Estimated by a model fitted to DFT

ML-estimated r2SCAN+rVV10 gives P-3m1 La2O3(01-11) on R-3m NaLuS2(0001) a work of interfacial separation of 0.6 J/m². ML-estimated r2SCAN+rVV10 predicts that Fm-3m Cu(100) on I-42m Ag2ZnSnS4(001) (remark: this method failed a lab check: work of separation) has a work of interfacial separation of 1.33 J/m². ML-estimated r2SCAN+rVV10 predicts that the cubic SrTl (111)/cubic VN (100) interface has a work of interfacial separation of 1.11 J/m². ML-estimated r2SCAN+rVV10 predicts that the tetragonal Cu₂CdGeSe₄ (001)/tetragonal LiOH (001) interface has a work of interfacial separation of 0.24 J/m². ML-estimated r2SCAN+rVV10 gives the cubic LaB₆ (111)/orthorhombic CsCuO (010) interface (remark: this method failed a lab check: work of separation) a work of interfacial separation of 0.98 J/m². ML-estimated r2SCAN+rVV10 predicts that a film of Bi (0001) on BeAl₂O₄ (100) (olivine structure) (remark: this method failed a lab check: a work of adhesion's change between two substrates) has a work of separation (WoS) of 0.56 J/m². ML-estimated r2SCAN+rVV10 predicts that the antiperovskite Ti₃AlN (110)/tetragonal ZnGeAs₂ (101) interface (remark: this method failed a lab check: work of separation) has a work of interfacial separation of 3.05 J/m². ML-estimated r2SCAN+rVV10 gives the A-type Nd₂O₃ (011̄1)/tetragonal ZnP₂ (001) interface a work of interfacial separation of 0.8 J/m². ML-estimated r2SCAN+rVV10 gives the cubic LaAlO₃ (110)/cubic K₂Pt (111) interface a work of interfacial separation of 0.44 J/m². ML-estimated r2SCAN+rVV10 predicts that a film of Ce (111) on TiC (110) (rock salt structure) (remark: this method has passed no lab check, and failed one on pairs that react) has a work of separation (WoS) of 4.06 J/m². ML-estimated r2SCAN+rVV10 predicts that the cubic GaAs (100)/cubic GaP (110) interface has a work of interfacial separation of 1.49 J/m². ML-estimated r2SCAN+rVV10 gives the hexagonal NbAu₂ (112̄0)/fcc Au (100) interface a work of interfacial separation of 3.07 J/m². ML-estimated r2SCAN+rVV10 gives the CsCl-type YbPd (111)/hexagonal MoS₂ (0001) interface (remark: this method failed a lab check: work of separation) a work of interfacial separation of 1.25 J/m². ML-estimated r2SCAN+rVV10 gives the cubic YMg (111)/hexagonal Nb₂GaC (0001) interface a work of interfacial separation of 2.94 J/m². ML-estimated r2SCAN+rVV10 predicts that the chalcopyrite MgGeAs₂ (001)/cubic PbSe (100) interface has a work of interfacial separation of 0.63 J/m². ML-estimated r2SCAN+rVV10 predicts that Pnnm PtGe2(101) on Pm-3m Ti3AlN(100) has a work of interfacial separation of 2.96 J/m². ML-estimated r2SCAN+rVV10 predicts that the monoclinic Bi₂O₃ (101̄)/cubic NaCl (100) interface has a work of interfacial separation of 0.27 J/m². ML-estimated r2SCAN+rVV10 predicts that the tetragonal W₅Si₃ (110)/hexagonal Ru (0001) interface has a work of interfacial separation of 5.07 J/m². ML-estimated r2SCAN+rVV10 gives P4/mmm TaRu(101) on Fd-3m ZrW2(110) a work of interfacial separation of 5.15 J/m². ML-estimated r2SCAN+rVV10 gives the cubic VH₂ (111)/tetragonal PdHg (101) interface a work of interfacial separation of 1.71 J/m². ML-estimated r2SCAN+rVV10 predicts that Im-3m Na(110) on Fm-3m SrF2(110) (remark: this method failed a lab check: work of separation) has a work of interfacial separation of 0.44 J/m². ML-estimated r2SCAN+rVV10 gives the cubic ScPd₃ (100)/orthorhombic BaMgF₄ (010) interface (remark: this method failed a lab check: work of separation) a work of interfacial separation of 0.96 J/m². ML-estimated r2SCAN+rVV10 predicts that Pm-3n Nb3Au(100) on Fm-3m CaO(100) (remark: this method failed a lab check: work of separation) has a work of interfacial separation of 1.46 J/m². ML-estimated r2SCAN+rVV10 predicts that a film of W (110) on GeO₂ (110) (rutile structure) (remark: this method failed a lab check: a work of adhesion's change between two substrates) has a work of separation (WoS) of 2.13 J/m². ML-estimated r2SCAN+rVV10 predicts that the hexagonal FeSn (0001)/orthorhombic BaCl₂ (001) interface (remark: this method failed a lab check: work of separation) has a work of interfacial separation of 0.51 J/m². ML-estimated r2SCAN+rVV10 gives the cubic YMg (110)/cubic Mg₂Sn (110) interface (remark: this method failed a lab check: work of separation) a work of interfacial separation of 1.65 J/m². ML-estimated r2SCAN+rVV10 predicts that the tetragonal KrF₂ (112)/orthorhombic LaInO₃ (001) interface has a work of interfacial separation of 2.14 J/m². ML-estimated r2SCAN+rVV10 predicts that the cubic TiIr₃ (111)/hexagonal Nb₂AlC (0001) interface has a work of interfacial separation of 5.94 J/m². ML-estimated r2SCAN+rVV10 predicts that the orthorhombic NiSi (001)/hexagonal CdS (101̄0) interface (remark: this method failed a lab check: work of separation) has a work of interfacial separation of 1.05 J/m². ML-estimated r2SCAN+rVV10 predicts that the cubic BaMoO₃ (111)/AuCu3-type TmIn₃ (111) interface has a work of interfacial separation of 2.32 J/m². ML-estimated r2SCAN+rVV10 gives the tetragonal TiAl (001)/cubic AlP (110) interface (remark: this method failed a lab check: work of separation) a work of interfacial separation of 3.21 J/m². ML-estimated r2SCAN+rVV10 gives I4/mmm Ba2ZrS4(001) on Pm-3m ScF3(100) a work of interfacial separation of 0.65 J/m².